All results below come from a machine-learned surrogate that estimates what the named method would give; none is a calculation or measurement. Some random noise has been added.

The surrogate HSE06 attachment energy (one extra neutral interstitial joining a neutral cluster, positive if bound) for interstitial Na added to the vacancy-dopant cluster P3V in Ge (Fd-3m) is 2.28 eV.
For the pair dissociation energy (energy needed to split the neutral pair into isolated neutral defects) for a pair of adjacent defects in SiGe, ordered as zinc blende (the real alloy is random) comprising a single Li atom replacing Ge and a single Fe atom replacing Ge, the surrogate HSE06 value is 1.03 eV.
Turning to interstitial Au and an interstitial Al atom on neighbouring sites in SiGe, the surrogate HSE06 pair binding strength (energy by which the neutral pair lies below its separate neutral constituents) amounts to 1.44 eV.
The complex binding energy (sum of the two neutral formation energies minus that of the neutral pair) for the nearest-neighbour configuration of the Zn_Si substitutional defect and substitutional Sn on the Ge site in SiGe, according to surrogate HSE06, is about 0.3 eV.
Going by surrogate HSE06, the pair stabilization energy (energy saved by combining two neutral defects into a neutral complex) for the nearest-neighbour pair of a single Se atom replacing Ge and Ga occupying one Si site in SiGe, ordered as zinc blende (the real alloy is random) should be 1.99 eV.
Note on a single C interstitial with an extra Cl atom between lattice sites as its nearest neighbour in Ge: pair binding energy (energy of the isolated neutral defects minus that of the neutral pair) with surrogate HSE06 is about 1.4 eV.
Method: surrogate HSE06; property: neutral-state binding energy; structure: the nearest-neighbour pair of one W atom in an interstitial position and Cd substituting for Si in SiGe, ordered as zinc blende (the real alloy is random); value: 1.4 eV.
Using surrogate HSE06, we find that the pairwise binding energy for an extra Au atom between lattice sites and Se substituting for Si on neighbouring sites in Si (Fd-3m) (remark: all defects neutral) is 0.99 eV.
The surrogate HSE06 number for the binding energy (energy released when two neutral defects form a neutral pair) of the nearest-neighbour pair of one La atom in place of a host Si atom and one F atom in an interstitial position in silicon is about 2.5 eV.
Our surrogate HSE06 estimate of the neutral-pair binding energy for a defect pair in SiGe with the Nb_i defect next to one Mg atom in place of a host Si atom is about 1.8 eV.
Surrogate HSE06 incremental interstitial binding energy for the complex formed when a single Co interstitial joins a vacancy with four Be on neighbouring lattice sites in Si (remark: all defects neutral): 1.5 eV.
In surrogate HSE06, the defect-pair binding energy (all species neutral, positive for attraction) associated with the Ru interstitial as a nearest neighbour of one F atom in an interstitial position in silicon is 0.6 eV.
We report the surrogate HSE06 capture energy (drop in energy on adding one neutral interstitial to the neutral cluster) for one F atom in an interstitial position attached to a cluster of one P substituted next to a vacancy in Ge as 1.82 eV.
For reference, the surrogate HSE06 pair binding energy (energy of the isolated neutral defects minus that of the neutral pair) for Ca at a site normally held by Si immediately neighbouring substitutional Au in silicon is about 1.81 eV.
At the surrogate HSE06 level, the total cluster binding energy for a vacancy with two B on neighbouring lattice sites in silicon (remark: all defects neutral) is about 1.5 eV.
